Predictions of a model fitted to DFT

compound; space group; theory; predicted bandgap energy [eV]
Cs3AlTi2O7; P2/c; ML-HSE; 5.63
MnW2O8; C2/m; ML-HSE; 3.25
CsMg3In6Sn4Sb12As; P21/c; ML-HSE06 with spin-orbit coupling; 0.43
Mg3BeC4O12; P3121; ML-HSE; 7.23
Cu2NiHg6Te3O18; P-1; ML-HSE; 2.16
La3P22H30S2N3O6; Cm; ML-HSE; 3.29
KYGeS3; P21/m; ML-HSE; 1.76
Cr2Se2ICl; Pm; ML-HSE; 1.37
Ca6P3N; R-3; ML-HSE; 1.99
V3SIBr6; P3m1; ML-HSE; 1.91
LiHTe3; Cmc21; ML-GW (G₀W₀@r²SCAN); 1.31
C26H32N6NiO8; P-1; ML-G0W0 with spin-orbit coupling; 4.42
Mn4Fe5; P-3m1; ML-HSE; 0.00
Hf9Mo4Se; P63/mmc; ML-HSE; 0.00
Nb3V16Zn3InSn; P3m1; ML-HSE; 0.00
Hf5Mg4Co6Sn10; I212121; ML-HSE; 0.00